ML-DFT-r2SCAN predicts that cubic intermetallic ZnAg in Pm-3m has a ρ(300 K) of 5 μΩ·cm. ML-r2SCAN+rVV10 gives the (011) triclinic Ge3MoSe6 surface in P-1 a γ_surf of 0.2 J/m^2. ML-DFT-r2SCAN gives tetragonal Y2O2(TeO4) in I41/acd a bulk modulus B_0 of 133 GPa. ML-DFT-r2SCAN gives orthorhombic rubidium tetrafluoroberyllate in Pnma a hole effective mass m_h* of 15 mₑ.